| Crystal | Symmetry | Theory | Imaginary part of the dielectric constant due to interband transitions at 1.25 eV |
|---|---|---|---|
| FeNbPtV | Pmmm | ML-r²SCAN | 39.7 |
| Ag3Ni3Si | C2/m | ML-r²SCAN | 27.3 |
| MgRh2Y | P2_1/m | ML-r²SCAN | 31.8 |
| Au2YP8 | P-1 | ML-r²SCAN | 6.2 |